Machine-learning estimates, not calculations

| Crystal | Symmetry | Case | Theory | Remark | Result |
|---|---|---|---|---|---|
| β-Ga2O3 | - | La-vacancy pair (LaGa–VO) | ML-estimated hybrid DFT (HSE06) | shallow levels aren't counted | (2+/0) defect level above the top of the valence band 3.02 eV |
| wurtzite BeO | P63mc | I on O's site next to a vacancy of Be | estimated hybrid DFT (HSE06) | shallow levels aren't counted | (−/3−) defect level above the top of the valence band 9.22 eV |
| cubic Sc2O3 | Ia-3 | Fe on Sc's site next to interstitial Cl | ML-hybrid DFT (HSE06) | shallow levels aren't counted | (2+/+) defect level above the top of the valence band 0.68 eV |
| α-Al2O3 | R-3c | interstitial Cu next to interstitial H | ML-predicted hybrid DFT (HSE06) | shallow levels aren't counted | (2+/0) defect level above the top of the valence band 4.87 eV |
| zincblende Si0.5Ge0.5 | F-43m | As-I pair (AsGe–ISi), modeled as an ordered alloy | ML-predicted hybrid DFT (HSE06) | shallow levels aren't counted | (0/−) defect level above the top of the valence band 1.04 eV |
| bixbyite In2O3 | - | Be-vacancy pair (BeIn–VIn) | estimated hybrid DFT (HSE06) | shallow levels aren't counted | (+/0) defect level above the top of the valence band 1.1 eV |
| monoclinic ZrO2 | - | B-Sn pair (BZr–SnZr) | ML-hybrid DFT (HSE06) | shallow levels aren't counted | (+/0) defect level above the top of the valence band 0.81 eV |
| h-BN | - | calcium atom occupying a boron lattice site adjacent to a copper atom occupying a boron lattice site | ML-estimated hybrid DFT (HSE06) | shallow levels aren't counted | (−/2−) defect level above the top of the valence band 3.17 eV |
| HfZrO4 | Pc | Be on Hf's site next to C on O's site, an ordered alloy | ML-predicted hybrid DFT (HSE06) | shallow levels aren't counted | (0/4−) defect level above the top of the valence band 3.85 eV |
| 2H-MoS2 | - | vacancy-Cr pair (V_{S}–Cr_{i}) | estimated hybrid DFT (HSE06) | shallow levels aren't counted | (+/0) defect level above the top of the valence band 0.22 eV |
| ZrSiO4 | I41/amd | Ge on Si's site next to Sc on Si's site | ML-hybrid DFT (HSE06) | shallow levels aren't counted | (+/0) defect level above the top of the valence band 0.37 eV |
| alpha-SnO | - | Be-H pair (Be_{i}–H_{i}) | ML-estimated hybrid DFT (HSE06) | shallow levels aren't counted | (3+/2+) defect level above the top of the valence band 0.51 eV |
| InGaZnO4 | P2/m | interstitial Co next to interstitial Mn, an ordered alloy | ML-predicted hybrid DFT (HSE06) | shallow levels aren't counted | (4+/3+) defect level above the top of the valence band 1.4 eV |
| wurtzite GaN | P6_3mc | Be-H pair (Be_{i}–H_{i}) | ML-estimated hybrid DFT (HSE06) | shallow levels aren't counted | (3+/+) defect level above the top of the valence band 1.44 eV |
| zinc-blende GaP | F-43m | Al on Ga's site next to As on Ga's site | surrogate hybrid DFT (HSE06) | shallow levels aren't counted | (2+/+) defect level above the top of the valence band 0.81 eV |
| ferroelectric orthorhombic HfO2 | - | B-K pair (B_{Hf}–K_{i}) | ML-predicted hybrid DFT (HSE06) | shallow levels aren't counted | (+/0) defect level above the top of the valence band 0.95 eV |